Calculated results with some random noise added

{"compound": "wurtzite GaN", "system": "B_Ga-C_N complex", "method": "approximate HSE06", "remark": "B_Ga–C_N(+3) has rearranged away from the named sites", "thermodynamic +3/0 level above the valence band [eV]": 0.73}
{"compound": "polar orthorhombic HfO2", "space_group": "Pca21", "system": "Ti occupying one Hf site next to F on the O sublattice", "method": "approximate HSE06", "E(+2/+1) − E_VBM [eV]": 1.16}
{"compound": "HfZrO4", "space_group": "Pc", "system": "one F atom in place of a host O atom in the first coordination shell of a single Ga atom replacing Hf, an ordered alloy", "method": "approximate HSE06", "remark": "the host may rearrange around F_O–Ga_Hf(-2)", "thermodynamic 0/-2 level above the valence band [eV]": 5.23}
{"compound": "θ-Al2O3", "system": "substitutional nitrogen on the oxygen sublattice paired with nitrogen replacing an oxygen atom", "method": "approximate HSE06", "transition level for 0/-2 relative to the VBM [eV]": 4.26}
{"compound": "wurtzite AlN", "system": "1NN complex of the Zn_Al substitutional defect with Ge on the Al sublattice", "method": "approximate HSE06", "location of ε(0/-2) above the valence band edge [eV]": 5.72}
{"compound": "low quartz (SiO2)", "system": "Ga on Si's site next to N on O's site", "method": "approximate HSE06", "ε(0/-1) referenced to the valence band edge [eV]": 2.79}
{"compound": "4H-SiC", "system": "Si vacancy", "method": "approximate HSE06", "remark": "v_Si can rearrange into a lower defect", "(0/-1) level measured from the valence band maximum [eV]": 1.41}
{"compound": "β-Ga2O3", "system": "interstitial H next to interstitial O", "method": "approximate HSE06", "transition level above valence band (+2/+1) [eV]": 0.67}